According to ML-r2SCAN+rVV10, lanthanum oxychloride (001) covered by CuZn (110) (remark: this method failed a lab check) has a W_sep of 0.30 J/m^2. At the ML-r²SCAN level, a (210)-oriented Gd2Pt2Ga surface [#127] shows an electron work function of 3.50 eV.